Predictions of a model fitted to DFT for known or invented materials.

1. Mo3P4 (C2/m): ML-r²SCAN total solar absorptance of an opaque surface 50.4 %
2. Ti₂Pd₃ contact to β-Ga₂O₃ (100): ML-r²SCAN with HSE06 band edges (remark: this method failed a lab check) p-type Schottky barrier 3.95 eV